Estimated by a model fitted to DFT

## A15 W(100)/orthorhombic Ag<sub>2</sub>O<sub>3</sub>(010) interface
surrogate r2SCAN+rVV10 results
remark: this method failed a lab check: work of separation
interface separation energy: 8.21 J m-2

## P4/mmm CoPt(001) on Ibam Ti6Ge5(010)
surrogate r2SCAN+rVV10 results
interface separation energy: 4.56 J m-2

## P6/mmm BaAg5(11-21) on R-3 MgTiO3(01-12)
surrogate r2SCAN+rVV10 results
remark: this method failed a lab check: work of separation
interface separation energy: 0.92 J m-2

## cubic ZrIr<sub>3</sub>(111)/cubic Fe<sub>4</sub>N(111) interface
surrogate r2SCAN+rVV10 results
interface separation energy: 5.46 J m-2

## monoclinic Y<sub>2</sub>Si<sub>2</sub>O<sub>7</sub>(110)/cubic PbSe(110) interface
surrogate r2SCAN+rVV10 results
interface separation energy: 0.5 J m-2

## Fm-3m Rh2P(100) on Fm-3m Pt(111)
surrogate r2SCAN+rVV10 results
interface separation energy: 4.22 J m-2

## cubic Nb<sub>3</sub>Pt(100)/trigonal MgCl<sub>2</sub>(0001) interface
surrogate r2SCAN+rVV10 results
remark: this method failed a lab check: work of separation
interface separation energy: 0.4 J m-2

## tetragonal CoPt(101)/hexagonal HfB<sub>2</sub>(0001) interface
surrogate r2SCAN+rVV10 results
interface separation energy: 5.26 J m-2

## tetragonal TiAl(001)/cubic CsPbF<sub>3</sub>(100) interface
surrogate r2SCAN+rVV10 results
remark: this method failed a lab check: work of separation
interface separation energy: 1.95 J m-2

## P63/mmc Pr(0001) on P63/mmc MnSb(10-10)
surrogate r2SCAN+rVV10 results
interface separation energy: 2.1 J m-2

## hexagonal MoS<sub>2</sub>(0001)/cubic AgCl(100) interface
surrogate r2SCAN+rVV10 results
interface separation energy: 0.44 J m-2

## Fm-3m KBr(100) on P213 RuSi(110)
surrogate r2SCAN+rVV10 results
interface separation energy: 0.36 J m-2

## rosiaite-type PbSb<sub>2</sub>O<sub>6</sub>(10-11)/rhombohedral CdCl<sub>2</sub>(0001) interface
surrogate r2SCAN+rVV10 results
interface separation energy: 0.24 J m-2

## orthorhombic Cu<sub>2</sub>GeTe<sub>3</sub>(101)/cubic BaF<sub>2</sub>(111) interface
surrogate r2SCAN+rVV10 results
remark: this method failed a lab check: work of separation
interface separation energy: 0.32 J m-2

## P63/mcm Ti5Si3(0001) on P4/mmm NbIr(101)
surrogate r2SCAN+rVV10 results
interface separation energy: 4.33 J m-2

## Sc(0001) on BaF2(111) (fluorite structure)
surrogate r2SCAN+rVV10 results
remark: this method failed a lab check: a work of adhesion's change between two substrates
work of interfacial separation per unit area: 0.93 J m-2

## CuAu(101) in contact with C49-structured TiSi<sub>2</sub>(001)
surrogate r2SCAN+rVV10 results
remark: this method has passed no lab check, and failed one on pairs that react
work of interfacial separation per unit area: 2.65 J m-2

## body-centered cubic Nb(110)/orthorhombic Rb<sub>2</sub>PtS<sub>2</sub>(001) interface
surrogate r2SCAN+rVV10 results
remark: this method failed a lab check: work of separation
interface separation energy: 0.36 J m-2

## P42/nmc Nb4O5(100) on Fm-3m La(100)
surrogate r2SCAN+rVV10 results
interface separation energy: 3.18 J m-2

## anti-Ruddlesden-Popper Na<sub>4</sub>OI<sub>2</sub>(001)/orthorhombic Sr<sub>2</sub>Sn(100) interface
surrogate r2SCAN+rVV10 results
interface separation energy: 0.26 J m-2

## body-centered cubic Li(111)/cubic NaBr(110) interface
surrogate r2SCAN+rVV10 results
remark: this method failed a lab check: work of separation
interface separation energy: 0.46 J m-2

## hexagonal NiSb(10-10)/chalcopyrite CuBS<sub>2</sub>(101) interface
surrogate r2SCAN+rVV10 results
remark: this method failed a lab check: work of separation
interface separation energy: 1.08 J m-2

## Pm-3m TiRe(110) on Fd-3m YNi2(111)
surrogate r2SCAN+rVV10 results
interface separation energy: 3.72 J m-2

## cubic RbCl(100)/tetragonal TeO<sub>2</sub>(101) interface
surrogate r2SCAN+rVV10 results
interface separation energy: 0.4 J m-2

## cubic TbHg(110)/body-centered cubic Ta(110) interface
surrogate r2SCAN+rVV10 results
interface separation energy: 3.03 J m-2

## I4/mcm Fe2B(101) on P6/mmm NbAu2(11-20)
surrogate r2SCAN+rVV10 results
interface separation energy: 3.8 J m-2

## t-HfO<sub>2</sub>(001)/cubic ZrO<sub>2</sub>(110) interface
surrogate r2SCAN+rVV10 results
interface separation energy: 2.37 J m-2

## orthorhombic SrCaGe(001)/cubic InP(111)A interface
surrogate r2SCAN+rVV10 results
interface separation energy: 1.32 J m-2

## TiAl(101) in contact with C-terminated Ti<sub>3</sub>AlC(001)
surrogate r2SCAN+rVV10 results
remark: this method has passed no lab check, and failed one on pairs that react
work of interfacial separation per unit area: 3.39 J m-2

## Im-3m Li(100) on I4/mmm WSi2(101)
surrogate r2SCAN+rVV10 results
interface separation energy: 2.31 J m-2

## I-42d CdSnAs2(101) on F-43m GaN(110)
surrogate r2SCAN+rVV10 results
interface separation energy: 0.73 J m-2

## Ir(111) in contact with ZnO(11−20)
surrogate r2SCAN+rVV10 results
remark: this method failed a lab check: a work of adhesion's change between two substrates
work of interfacial separation per unit area: 1.53 J m-2